ML estimates for known or invented materials

compound	space group	case	functional	remark	result
Na2Li7Pu2O10	P1	-	ML-r²SCAN shifted to the HSE06 gap	-	zero-frequency electronic refractive index 1.91
Bi2Mo3Te8ThW	P-6m2	-	ML-HSE06	-	estimated minimum vertical band gap in the presence of SOC 0.71 eV
amorphous Zn0.35Hf0.23In0.21Ga0.21Ox	-	-	ML-r²SCAN+rVV10	a learned potential made the glass	average cation coordination number 5.04
HoO6SnTa	P21/c	-	ML-HSE06	4f levels left out	estimated direct gap Eg^dir 5.40 eV
LiLuMo2O8	P2/c	at 300 K	ML-r²SCAN	-	κL at 100 nm grain size 1.58 W m⁻¹ K⁻¹
Ca3Y12Al7Ag2Au2	P21	-	ML-r²SCAN	-	C66 37.0 GPa
Co3NiSn2Y4	Pm	-	ML-r²SCAN	-	550 nm reflectance 50.5 %
Bi4Cu2SiSnTe12	R3m	-	ML-r²SCAN+rVV10	-	mean atomic volume 32.1 Å3/atom
Mg2NbNdO6	C2/m	-	ML-r²SCAN	-	below-bandgap Fresnel reflectance 0.116
C2Nb4SSn	P-6m2	-	ML-r²SCAN	-	bulk modulus B 181 GPa
Co2ErMn2Te8Ti2	P4/mmm	-	ML-r²SCAN	4f moments left out	current spin polarization 6 %
AlAs2In	R3m	point defect Ni(In), in the growth that favours it most	ML-r²SCAN+rVV10 with HSE06 band edges	further charges may be stable	E_f(q = +1, EF = E_VBM) 2.04 eV